Rough figures, taken from calculations and perturbed at random

Formula; Space group; Case; Theory; Remark; Donor level (+1/0) above Ev [eV]
hafnium zirconate (HfZrO4); Pc, monoclinic; silicon atom occupying a hafnium lattice site (SiHf), ordered arrangement of the alloy atoms; approximate DFT-HSE06; -; 0.46
hexagonal lanthanum sesquioxide; -; missing lanthanum atom complexed with a germanium atom occupying a lanthanum lattice site (VLa–GeLa); approximate DFT-HSE06; "the host may rearrange around Ge_La–v_La(+1); the host may rearrange around Ge_La–v_La(0); Ge_La–v_La can rearrange into a lower defect"; 1.5